# Surrogate-model predictions for known or invented materials (not calculations)

[ML-DD-r2SCANH with spin-orbit coupling] tetragonal strontium telluride SrTe2 (I4/mmm, #139): DD-r2SCANH minimum direct gap minus fundamental gap = 0.548 eV